# Surrogate-model predictions for materials that may not exist (not first-principles results)

formula; symmetry; case; theory; position of filled surface states above the valence band edge [eV]
AlGdF6; Fm-3m; (100) surface; ML-DFT-r2SCAN; 0.6
Dy2CdO4(111) surface; Cmce; -; ML-DFT-r2SCAN; 0.22
LiZnPS4(100) surface; Pna21; -; ML-DFT-r2SCAN; 0.44
AlAg2BiC4O12; P63; (10-10) surface; ML-DFT-r2SCAN; 0.49
ZnGaON(112) surface; Pmc21; -; ML-DFT-r2SCAN; 0.23
ErZnSbO(102) surface; P4/nmm; -; ML-DFT-r2SCAN; 0.46
NaAlS2(102) surface; I-42d; -; ML-DFT-r2SCAN; 0.6
BaMn(SeO4)2; R-3; (2-1-112) surface; ML-r2SCAN+U; 0.23
TiVO3(010) surface; Pna21; -; ML-r2SCAN+U; 0.18
La2WO5(321) surface; I4/m; -; ML-DFT-r2SCAN; 0.6
RbAsF6(0001) surface; R-3; -; ML-DFT-r2SCAN; 0.19
FeVO4(001) surface; Cmcm; -; ML-r2SCAN+U; 0.22
Au2O3(100) surface; Cmc21; -; ML-DFT-r2SCAN; 0.28
Sc2HfMoO8; Cmmm; (010) surface; ML-DFT-r2SCAN; 0.20
Y2Fe2Ga2O9(100) surface; Pbam; -; ML-r2SCAN+U; 0.38
ZnInCrF6(10-1) surface; C2; -; ML-r2SCAN+U; 0.17